Surrogate-model predictions

compound; method; ideal work of separation [J m⁻²]
Fm-3m DyH2(111) on I4/mcm Cr5B3(112); ML-r2SCAN+rVV10; 3.2
Nd2O3 (0001)/CaWO4 (112) interface; ML-r2SCAN+rVV10; 1.18